# Neural-network predictions

Crystal; Symmetry; Case; Method; Remark; Result
rhombohedral Sr13Ca17Hf2ZnO35; R-3c; -; ML-GW (G0W0 from r2SCAN); -; predicted band gap 5.90 eV
amorphous HfO2 on an In2AsP substrate; -; -; ML-r2SCAN with hybrid band edges; "a learned potential made the glass; this method failed a lab check"; electron barrier 3.02 eV
hexagonal Li4Sn3C5; P-6m2; -; ML-r²SCAN; -; bulk modulus 68 GPa
GaAsP (P content 37.5%)/In0.1875Al0.8125As0.4375P0.5625 interface, (110) orientation, at the in-plane lattice constant of GaAs; -; -; ML-HSE06+SOC; this method failed a lab check; electron barrier from the first layer into the second -0.07 eV
monoclinic Si10Sn3Sb2As5; P2/c; -; ML-r2SCAN+D4; -; shear modulus 23.9 GPa
hexagonal CdTe; P6_422; F-on-Te substitution; ML-DD-RSH-CAM; further charges may be stable; transition level above valence band (+1/0) 1.08 eV
film of Mg(0001) on MgF2(100); -; -; ML-r2SCAN+rVV10 with HSE06 band edges; -; electron barrier 1.80 eV
orthorhombic CdAlSbTe; Pmm2; -; ML-DD-r2SCANH with spin-orbit coupling; -; predicted band gap 1.45 eV
triclinic Mn3Si6O16; P1; -; ML-r2SCAN+U; -; mean electron mass 17.2 m_e
Ge/ZnSSe (Se content 62.5%) interface, (001) orientation, at the in-plane lattice constant of Si; -; -; ML-HSE06+SOC; this method failed a lab check; electron barrier from the first layer into the second 0.00 eV
Ti3Au/Si(001) metal-semiconductor junction, with segregated Te; -; -; ML-r²SCAN; -; interface energy 0.29 J/m²
GaSiSe; R-3m; -; ML-r²SCAN; -; shear modulus 20.7 GPa
SrCaAs2P2; P21; Cu on P's site; ML-HSE06; further charges may be stable; transition level above valence band (0/-1) 0.40 eV
cooperite (PtS); -; interstitial H atom; ML-r2SCAN with HSE06 band edges; further charges may be stable; transition level above valence band (+1/0) 1.61 eV
monoclinic Ta6W5Pd; C2/m; -; ML-r²SCAN; -; phonon-limited resistivity at 300 K 17.8 μΩ cm
cubic IrPtAuSn; F-43m; -; ML-HSE06; -; predicted band gap 0.00 eV
trigonal Y3SnTe2; P-3m1; -; ML-HSE06; -; predicted band gap 0.00 eV
orthorhombic LuBS6O21; P2_12_12_1; -; ML-r²SCAN; -; hole mass 33 m_e
CaAl2/ZnO(10-10) metal-semiconductor junction; -; -; ML-r2SCAN with HSE06 band edges; this method failed a lab check; electron barrier -0.32 eV
amorphous Zn71Co18Al11 oxide; -; -; ML-r2SCAN+rVV10; a learned potential made the glass; formation energy -1.81 eV/atom
tetragonal PbTiO3; P4mm; Pb interstitial migration, ion charge: 2, path: the easiest; ML-r2SCAN on a learned potential's paths; -; migration barrier 0.20 eV
inverse perovskite Ti3InN(100)/trigonal HfS2(0001); -; -; ML-r2SCAN+rVV10 with HSE06 band edges; this method failed a lab check; electron barrier 0.28 eV
SiO2(100) (P4_12_12)/orthorhombic GdScO3(100); -; -; ML-r2SCAN+rVV10 with HSE06 band edges; 4f levels left out; valence offset (film less substrate) -1.33 eV
hexagonal Ba2SrSi6; P6/mmm; -; ML-r²SCAN; -; energy of formation -0.38 eV/atom
monoclinic Ba8LaInGa4Te17; P2_1/c; (0 0 1) surface; ML-r2SCAN+rVV10; -; surface energy 0.49 J/m2
Fm-3m RbCl(100) on Fd-3m C(100); -; -; ML-r2SCAN+rVV10 with HSE06 band edges; -; valence offset (film less substrate) -0.58 eV
orthorhombic Cs2AuTaS4; P2_12_12_1; -; ML-r2SCAN+rVV10; -; predicted band gap 2.61 eV
K0.5Ag0.5SbO3/Ba0.5Sr0.5Zr0.5Ge0.5O3 interface, (001) orientation, at the in-plane lattice constant of PbZr0.5Sn0.5O3; -; -; an ML model of a dielectric-dependent hybrid+SOC; this method failed a lab check; electron barrier from the first layer into the second 3.95 eV
orthorhombic YNiAg; Cmcm; (1 3 0) surface; an ML model of the study of adsorption in HSE06 (starting from r2SCAN's structures); -; adsorption energy of F by HSE06 -2.32 eV
orthorhombic Y4GeSe3; Cmmm; -; ML-r2SCAN+rVV10; -; shear modulus 51 GPa
La2FeNiSi2; P4/nmm; -; ML-r²SCAN; -; predicted band gap 0.00 eV
LaGaO3/La0.5Bi0.5ScO3 interface, (001) orientation, at the in-plane lattice constant of SrTiO3; -; -; an ML model of a dielectric-dependent hybrid+SOC; this method failed a lab check; electron barrier from the first layer into the second -1.00 eV